Properties predicted by machine learning for materials that may not exist.

ML-HSE06 + spin-orbit coupling run on AlN/MgxZn1−xO (x = 0.25) heterojunction (substrate: GaN(0001)) (remark: this method failed a lab check) finished: conduction band lineup (second layer measured from the first layer) = -1.4 eV
ML-HSE06 + spin-orbit coupling run on Si1−xGex (x = 0.625)/Si1−xGex (x = 0.84375) heterojunction (substrate: Ge(110)) (remark: this method failed a lab check) finished: conduction band lineup (second layer measured from the first layer) = 0.1 eV
ML-HSE06 + spin-orbit coupling run on Si1−xGex (x = 0.15625)/Si1−xGex (x = 0.0625) heterojunction (substrate: Ge(110)) (remark: this method failed a lab check) finished: conduction band lineup (second layer measured from the first layer) = -0.1 eV
ML-HSE06 + spin-orbit coupling run on CdxMg1−xS (x = 0.0625)/InAs1−xPx (x = 0.6875) heterojunction (substrate: InP(001)) (remark: this method failed a lab check) finished: conduction band lineup (second layer measured from the first layer) = -1.0 eV
ML-HSE06 + spin-orbit coupling run on InxGa1−xSb (x = 0.4375)/InxAl1−xSb (x = 0.5) heterojunction (substrate: GaSb(001)) (remark: this method failed a lab check) finished: conduction band lineup (second layer measured from the first layer) = 0.5 eV
ML-HSE06 + spin-orbit coupling run on InP/In0.5Al0.375Ga0.125P heterojunction (substrate: InP(110)) (remark: this method failed a lab check) finished: conduction band lineup (second layer measured from the first layer) = 0.3 eV
ML-HSE06 + spin-orbit coupling run on In0.25Ga0.75As0.1875Sb0.8125/AlAs0.125Sb0.875 on In0.125Ga0.875Sb(001) (remark: this method failed a lab check) finished: conduction band lineup (second layer measured from the first layer) = 0.7 eV
ML-HSE06 + spin-orbit coupling run on GaN/MgxZn1−xO (x = 0.125) heterojunction (substrate: AlN(0001)) (remark: this method failed a lab check) finished: conduction band lineup (second layer measured from the first layer) = -0.2 eV
ML-HSE06 + spin-orbit coupling run on In0.8125Ga0.1875As0.8125Sb0.1875/AlAs1−xSbx (x = 0.9375) heterojunction (substrate: GaSb(001)) (remark: this method failed a lab check) finished: conduction band lineup (second layer measured from the first layer) = 1.3 eV
ML-HSE06 + spin-orbit coupling run on GaAs/Hg0.25Zn0.75S0.5Se0.5 on GaAs(110) (remark: this method failed a lab check) finished: conduction band lineup (second layer measured from the first layer) = -0.4 eV
ML-HSE06 + spin-orbit coupling run on Si1−xSnx (x = 0.125)/Si1−xGex (x = 0.25) heterojunction (substrate: Ge(110)) (remark: this method failed a lab check) finished: conduction band lineup (second layer measured from the first layer) = 0.0 eV
ML-HSE06 + spin-orbit coupling run on In0.375Al0.125Ga0.5P/AlxGa1−xAs (x = 0.875) heterojunction (substrate: InAs(001)) (remark: this method failed a lab check) finished: conduction band lineup (second layer measured from the first layer) = 0.1 eV
ML-HSE06 + spin-orbit coupling run on Ge/In0.5625Al0.4375As0.9375P0.0625 heterojunction (substrate: GaAs(001)) (remark: this method failed a lab check) finished: conduction band lineup (second layer measured from the first layer) = 0.1 eV
ML-HSE06 + spin-orbit coupling run on In0.25Ga0.75As0.25Sb0.75/In0.625Ga0.375As0.4375Sb0.5625 heterojunction (substrate: InP(001)) (remark: this method failed a lab check) finished: conduction band lineup (second layer measured from the first layer) = -0.3 eV
ML-HSE06 + spin-orbit coupling run on InxGa1−xP (x = 0.25)/AlxGa1−xAs (x = 0.8125) heterojunction (substrate: Ge(110)) (remark: this method failed a lab check) finished: conduction band lineup (second layer measured from the first layer) = 0.0 eV
ML-HSE06 + spin-orbit coupling run on Ge/AlP0.6875Sb0.3125 on GaAs(110) (remark: this method failed a lab check) finished: conduction band lineup (second layer measured from the first layer) = -0.2 eV
ML-HSE06 + spin-orbit coupling run on GaAs1−xSbx (x = 0.3125)/Zn0.875Cd0.125S0.5Te0.5 heterojunction (substrate: InP(001)) (remark: this method failed a lab check) finished: conduction band lineup (second layer measured from the first layer) = 0.5 eV
ML-HSE06 + spin-orbit coupling run on AlxGa1−xP (x = 0.6875)/In0.125Al0.875As0.9375P0.0625 heterojunction (substrate: Si0.59375Ge0.40625(001)) (remark: this method failed a lab check) finished: conduction band lineup (second layer measured from the first layer) = 0.2 eV
ML-HSE06 + spin-orbit coupling run on GaP1−xSbx (x = 0.375)/AlAs heterojunction (substrate: InP(110)) (remark: this method failed a lab check) finished: conduction band lineup (second layer measured from the first layer) = 0.2 eV
ML-HSE06 + spin-orbit coupling run on In0.4375Al0.125Ga0.4375P/In0.125Ga0.875As0.625P0.375 on GaAs(110) (remark: this method failed a lab check) finished: conduction band lineup (second layer measured from the first layer) = -0.2 eV
ML-HSE06 + spin-orbit coupling run on AlP/HgxZn1−xS (x = 0.1875) heterojunction (substrate: Al0.8125Ga0.1875P(001)) (remark: this method failed a lab check) finished: conduction band lineup (second layer measured from the first layer) = 0.0 eV
ML-HSE06 + spin-orbit coupling run on In0.5625Ga0.4375As0.125P0.875/AlxGa1−xAs (x = 0.0625) heterojunction (substrate: GaAs(110)) (remark: this method failed a lab check) finished: conduction band lineup (second layer measured from the first layer) = 0.0 eV
ML-HSE06 + spin-orbit coupling run on AlxGa1−xN (x = 0.0625)/InxAl1−xN (x = 0.3125) heterojunction (substrate: ZnO(0001)) (remark: this method failed a lab check) finished: conduction band lineup (second layer measured from the first layer) = -0.2 eV
ML-HSE06 + spin-orbit coupling run on AlAs1−xSbx (x = 0.5)/AlSb heterojunction (substrate: GaAs0.5Sb0.5(001)) (remark: this method failed a lab check) finished: conduction band lineup (second layer measured from the first layer) = 0.0 eV
ML-HSE06 + spin-orbit coupling run on Al0.75Ga0.25As0.0625Sb0.9375/AlAs1−xSbx (x = 0.9375) heterojunction (substrate: InP(001)) (remark: this method failed a lab check) finished: conduction band lineup (second layer measured from the first layer) = -0.1 eV
ML-HSE06 + spin-orbit coupling run on Ge1−xSnx (x = 0.125)/Si1−xGex (x = 0.375) heterojunction (substrate: Si(110)) (remark: this method failed a lab check) finished: conduction band lineup (second layer measured from the first layer) = 0.2 eV
ML-HSE06 + spin-orbit coupling run on Al0.0625Ga0.9375As0.0625Sb0.9375/ZnxCd1−xSe (x = 0.5) heterojunction (substrate: ZnTe(110)) (remark: this method failed a lab check) finished: conduction band lineup (second layer measured from the first layer) = -0.6 eV
ML-HSE06 + spin-orbit coupling run on GaAs1−xSbx (x = 0.375)/InxAl1−xAs (x = 0.8125) heterojunction (substrate: In0.375Ga0.625As(001)) (remark: this method failed a lab check) finished: conduction band lineup (second layer measured from the first layer) = -0.3 eV
ML-HSE06 + spin-orbit coupling run on AlxGa1−xP (x = 0.5625)/Si1−xGex (x = 0.03125) heterojunction (substrate: GaAs(001)) (remark: this method failed a lab check) finished: conduction band lineup (second layer measured from the first layer) = -0.4 eV
ML-HSE06 + spin-orbit coupling run on InxGa1−xAs (x = 0.5625)/InAs1−xPx (x = 0.6875) heterojunction (substrate: InP(001)) (remark: this method failed a lab check) finished: conduction band lineup (second layer measured from the first layer) = 0.2 eV
ML-HSE06 + spin-orbit coupling run on Sn/MgS1−xSex (x = 0.1875) heterojunction (substrate: ZnSe(001)) (remark: this method failed a lab check) finished: conduction band lineup (second layer measured from the first layer) = 0.5 eV
ML-HSE06 + spin-orbit coupling run on Si0.8125Ge0.1875/GaAs on Ge(001) (remark: this method failed a lab check) finished: conduction band lineup (second layer measured from the first layer) = 0.6 eV